# Learned estimates of DFT results for possibly hypothetical materials

P6₃mc AlN(101̄0) on a P3̄m1 SrMg₂N₂(0001) substrate
functional: ML-r²SCAN+rVV10 with HSE06 band edges
valence band offset of AlN with respect to SrMg₂N₂: -1.3 eV

I4/mmm Sr₂TiO₄(001) on a F4̄3m ScNiSb(110) substrate, fit 2
functional: ML-r²SCAN+rVV10 with HSE06 band edges
valence band offset of Sr₂TiO₄ with respect to ScNiSb: -3.5 eV

P3₁21 AlPO₄(101̄0) on a F4̄3m GaAs(111)A substrate, fit 2
functional: ML-r²SCAN+rVV10 with HSE06 band edges
valence band offset of AlPO₄ with respect to GaAs: -5.7 eV

I4̄2m NiSi₃P₄(100) on an I4/mcm Ba₃SiO₅(110) substrate
functional: ML-r²SCAN+rVV10 with HSE06 band edges
valence band offset of NiSi₃P₄ with respect to Ba₃SiO₅: 2.4 eV

F-43m ZnS(111)A on R-3m Sr3V2O8(0001)
functional: ML-r²SCAN+rVV10 with HSE06 band edges
valence band offset of ZnS with respect to Sr₃V₂O₈: 2.4 eV

Pm-3m BaZrO3(110) on Amm2 BaTiO3(100), fit 3
functional: ML-r²SCAN+rVV10 with HSE06 band edges
valence band offset of BaZrO₃ with respect to BaTiO₃: -0.2 eV

I4̄ Cu₂ZnSnSe₄(001) on a Fd3̄m Si(110) substrate
functional: ML-r²SCAN+rVV10 with HSE06 band edges
valence band offset of Cu₂ZnSnSe₄ with respect to Si: 0.0 eV

R3̄m KLaTe₂(0001) on a P4₂/mnm Bi₂MgO₆(101) substrate
functional: ML-r²SCAN+rVV10 with HSE06 band edges
valence band offset of KLaTe₂ with respect to Bi₂MgO₆: 1.5 eV

Cmcm BaCu₄S₃(010) on a Fm3̄m PbSe(100) substrate
functional: ML-r²SCAN+rVV10 with HSE06 band edges
valence band offset of BaCu₄S₃ with respect to PbSe: 0.3 eV

Ia3̄ Gd₂O₃(110) on an Imma MgB₇(001) substrate
functional: ML-r²SCAN+rVV10 with HSE06 band edges
remark: 4f levels left out
valence band offset of Gd₂O₃ with respect to MgB₇: -2.8 eV

P3̄m1 SnS₂(0001) on a C2/m In₂Ge₂O₇(110) substrate, fit 2
functional: ML-r²SCAN+rVV10 with HSE06 band edges
valence band offset of SnS₂ with respect to In₂Ge₂O₇: 1.2 eV

Pmc2₁ AlInN₂(110) [wurtzite (10-10)] on a R3̄m CaGa₂As₂(101̄4) substrate
functional: ML-r²SCAN+rVV10 with HSE06 band edges
valence band offset of AlInN₂ with respect to CaGa₂As₂: -2.7 eV